Predictions of a model fitted to DFT for real and hypothetical materials (not calculations).

Task: estimate the ML-r²SCAN result for Nb₉Co₄Ge (I4/mcm).
Answer: ωp 1.91 eV

Task: estimate the ML-r²SCAN result for La₂Ni₃PtZn₄ (P-4m2).
Answer: ωp 4.03 eV

Q: What does ML-r²SCAN give for BaRuZn₄ (F-43m)?
A: The ωp is 2.45 eV.

Q: What does ML-r2SCAN+rVV10 give for AuSn₃Te₄ (I4/mmm)?
A: The ωp is 4.26 eV.